Values estimated by a neural network for possibly hypothetical materials (not calculations).

ML-r2SCAN+rVV10 run on PdZnPI (Pmma), (001)-oriented surface finished: valence band maximum below the vacuum level = 5.45 eV